| formula | space group | theory | estimated band gap [eV] |
|---|---|---|---|
| BaHf(PO4)2 | C2/m | ML-DD-r2SCANH with spin-orbit coupling | 8.95 |
| Ca₂Zn₅GePt₅Au | P6̄m2 | ML-DFT-HSE06 | 0.00 |